Estimates for ideal, clean interfaces

Q: What does estimated r2SCAN+rVV10 give for the interface between Re(0001) and B-type pentoxide-structured Nb2O5(111) (remark: this method failed a lab check: a work of adhesion's change between two substrates)?
A: The work of separation is 1.6 J/m².

Q: What does estimated r2SCAN+rVV10 give for Fm-3m NbN(100) deposited on I4/mmm Sr2ZnN2(001) (remark: this method failed a lab check: work of separation)?
A: The work of separation is 1 J/m².

Task: estimate the estimated r2SCAN+rVV10 result for Pnma FeB(001) deposited on Fm-3m Cu(100).
Answer: work of separation 3.2 J/m²

Task: estimate the estimated r2SCAN+rVV10 result for Im-3m V(110) deposited on Pbam Y4C5(010).
Answer: work of separation 4.3 J/m²

Task: estimate the estimated r2SCAN+rVV10 result for the interface between CuAu(101) and Sc-terminated aluminium diboride-structured ScB2(0001) (remark: this method has passed no lab check, and failed one on pairs that react).
Answer: work of separation 3.4 J/m²

Q: What does estimated r2SCAN+rVV10 give for the interface between Cu(001) and Si3N4(0001) (β-silicon nitride type) (remark: this method failed its lab check)?
A: The work of separation is 1.7 J/m².

Q: What does estimated r2SCAN+rVV10 give for P63/mcm Zr5Si3(10-10) on P21/c Sr2B2O5(001) (remark: this method failed a lab check: work of separation)?
A: The work of separation is 1.6 J/m².

Q: What does estimated r2SCAN+rVV10 give for C2/m Hf2Te(001) deposited on Pm-3m SrMg(100)?
A: The work of separation is 1.1 J/m².

Q: What does estimated r2SCAN+rVV10 give for the interface between CuPd(110) and fluorite-structured PbF2(110) (remark: this method failed a lab check: a work of adhesion's change between two substrates)?
A: The work of separation is 0.7 J/m².

Task: estimate the estimated r2SCAN+rVV10 result for Pm-3m FeNi3(100) on I41/amd YSi2(101).
Answer: work of separation 4.1 J/m²

Task: estimate the estimated r2SCAN+rVV10 result for Fm-3m Al(111) deposited on P6_3/m Nb3Se4(10-10).
Answer: work of separation 1.4 J/m²

Q: What does estimated r2SCAN+rVV10 give for P6_3/mmc C(0001) deposited on Fm-3m Ca(111)?
A: The work of separation is 1.2 J/m².

Q: What does estimated r2SCAN+rVV10 give for Pm-3m HoHg(100) deposited on P-4m2 AlGaAs2(001) [zincblende (100)] (remark: this method failed a lab check: work of separation)?
A: The work of separation is 2.7 J/m².

Q: What does estimated r2SCAN+rVV10 give for P41212 Ti5Si4(101) on I41/a CaZnF4(101) (remark: this method failed a lab check: work of separation)?
A: The work of separation is 1.6 J/m².

Q: What does estimated r2SCAN+rVV10 give for the interface between Al(001) and fluorite-structured BaF2(110) (remark: this method failed a lab check: a work of adhesion's change between two substrates)?
A: The work of separation is 0.5 J/m².

Task: estimate the estimated r2SCAN+rVV10 result for P6/mmm MgB2(10-10) deposited on F-43m InSb(110) (remark: this method failed a lab check: work of separation).
Answer: work of separation 1.2 J/m²

Q: What does estimated r2SCAN+rVV10 give for P6/mmm TiB2(0001) deposited on Pnma NiSi(001)?
A: The work of separation is 4.5 J/m².

Task: estimate the estimated r2SCAN+rVV10 result for P6_3/mmc MgMoN2(10-12) deposited on Pnma CuSbS2(001).
Answer: work of separation 0.9 J/m²

Task: estimate the estimated r2SCAN+rVV10 result for Im-3m Fe(110) deposited on Cmcm V2B3(010).
Answer: work of separation 5 J/m²

Task: estimate the estimated r2SCAN+rVV10 result for Fd-3m LiGa(110) deposited on Fm-3m ThSe(100).
Answer: work of separation 1.2 J/m²

Task: estimate the estimated r2SCAN+rVV10 result for Fd-3m Ge(100) deposited on Pm-3m BaSnO3(110).
Answer: work of separation 1.6 J/m²

Q: What does estimated r2SCAN+rVV10 give for P6_3/mcm Zr5Ge3(0001) deposited on I4/mmm Pt2Si(101)?
A: The work of separation is 3.4 J/m².

Q: What does estimated r2SCAN+rVV10 give for Pm-3m Ba3SnO(110) deposited on R-3m AgScO2(0001) (remark: this method failed a lab check: work of separation)?
A: The work of separation is 2.4 J/m².

Task: estimate the estimated r2SCAN+rVV10 result for C2/m Ni3Sn4(100) deposited on Fm-3m NaCl(100) (remark: this method failed a lab check: work of separation).
Answer: work of separation 0.7 J/m²

Q: What does estimated r2SCAN+rVV10 give for P-3m1 TiTe2(0001) deposited on P-3m1 Co2AlSi2(01-11)?
A: The work of separation is 0.7 J/m².

Q: What does estimated r2SCAN+rVV10 give for Fm-3m TiN(100) deposited on P6_3/mmc Cd(0001)?
A: The work of separation is 0.9 J/m².

Q: What does estimated r2SCAN+rVV10 give for Pm-3m TiRe(111) deposited on Pnma Ni3B(010)?
A: The work of separation is 5.6 J/m².

Q: What does estimated r2SCAN+rVV10 give for I4/mmm NbGa3(101) on P63mc PbI2(0001) [4H polytype] (remark: this method failed a lab check: work of separation)?
A: The work of separation is 0.5 J/m².

Q: What does estimated r2SCAN+rVV10 give for the interface between Ce(111) and Si-terminated W5Si3-structured Mo5Si3(110) (remark: this method has passed no lab check, and failed one on pairs that react)?
A: The work of separation is 3.1 J/m².

Q: What does estimated r2SCAN+rVV10 give for Fm-3m Na2S(110) deposited on F-43m BAs(110)?
A: The work of separation is 0.8 J/m².

Q: What does estimated r2SCAN+rVV10 give for Cmmm Nb5B6(010) deposited on P6_3/mmc Ti(10-10)?
A: The work of separation is 4.6 J/m².

Task: estimate the estimated r2SCAN+rVV10 result for Pm-3m Ti3InN(111) deposited on P4bm Ba2TiSi2O8(110) (remark: this method failed a lab check: work of separation).
Answer: work of separation 1.9 J/m²